Estimates for ideal, clean interfaces

PrPt2(111)/Ir(111) junction; surrogate r²SCAN+rVV10; work of separation per unit area 4.22 J/m^2
WTe2(001)/MgB2(10-10) junction; surrogate r²SCAN+rVV10; work of separation per unit area 1.2 J/m^2
Pd(100)/Ni2Si(001) junction; surrogate r²SCAN+rVV10; work of separation per unit area 4.3 J/m^2
V3Ge(111)/Li2O(111) junction; surrogate r²SCAN+rVV10 (remark: this method failed a lab check: work of separation); work of separation per unit area 1.7 J/m^2
Cr3C2(001)/RbNdS2(0001) junction; surrogate r²SCAN+rVV10 (remark: this method failed a lab check: work of separation); work of separation per unit area 0.37 J/m^2
NbB2(11-20)/Fe(110) junction; surrogate r²SCAN+rVV10; work of separation per unit area 4.39 J/m^2
HfN(100)/GaSe(0001) [P63/mmc] junction; surrogate r²SCAN+rVV10 (remark: this method failed a lab check: work of separation); work of separation per unit area 1.01 J/m^2
P4/mmm CoPt(100) on Cmc21 Gd3GaO6(110); surrogate r²SCAN+rVV10 (remark: this method failed a lab check: work of separation); work of separation per unit area 1.74 J/m^2
Mo(100)/ThNi2(10-11) junction; surrogate r²SCAN+rVV10; work of separation per unit area 3.67 J/m^2
SrZn2P2(0001)/CsF(100) junction; surrogate r²SCAN+rVV10; work of separation per unit area 0.39 J/m^2
Fm-3m InTe(111) on Cmc21 K2Se3(110); surrogate r²SCAN+rVV10 (remark: this method failed a lab check: work of separation); work of separation per unit area 0.56 J/m^2
AlSb(111)B/ZnTiO3(0001) junction; surrogate r²SCAN+rVV10; work of separation per unit area 1.62 J/m^2
P21/c HfO2(10-1) on Pmn21 Ag3AsS4(010); surrogate r²SCAN+rVV10; work of separation per unit area 0.62 J/m^2
Fm-3m ScS(100) on Cmcm ZrGe2(001); surrogate r²SCAN+rVV10; work of separation per unit area 1.61 J/m^2
PdTe(10-10)/ZnCN2(100) junction; surrogate r²SCAN+rVV10 (remark: this method failed a lab check: work of separation); work of separation per unit area 0.37 J/m^2
AuSn(10-11)/Pt(111) junction; surrogate r²SCAN+rVV10; work of separation per unit area 2.94 J/m^2
AgScSe2(10-12)/KNdTe2(0001) junction; surrogate r²SCAN+rVV10; work of separation per unit area 0.38 J/m^2
interface between TiN(001) and Sr-terminated SrHfO3(010); surrogate r²SCAN+rVV10 (remark: this method failed a lab check: a work of adhesion's change between two substrates); interface separation energy 1.05 J/m^2
P42/nmc HfO2(001) on Fm-3m Ba2MgWO6(100); surrogate r²SCAN+rVV10; work of separation per unit area 1.28 J/m^2
La10Si8O3(10-10)/TbZn(100) junction; surrogate r²SCAN+rVV10; work of separation per unit area 2.12 J/m^2
Ir2Si(010)/ThN(100) junction; surrogate r²SCAN+rVV10; work of separation per unit area 3.21 J/m^2
Ru(0001)/Sb2S3(100) junction; surrogate r²SCAN+rVV10 (remark: this method failed a lab check: work of separation); work of separation per unit area 2.16 J/m^2
TiGe2(111)/Gd2BiO2(103) junction; surrogate r²SCAN+rVV10; work of separation per unit area 1.02 J/m^2
FePt(101)/CdZnTe2(100) [zincblende (110)] junction; surrogate r²SCAN+rVV10 (remark: this method failed a lab check: work of separation); work of separation per unit area 1.3 J/m^2